ML-DFT-r2SCAN predicts that Rb3NiSn4 (No. 59) has a heat of formation of -0.25 eV atom⁻¹.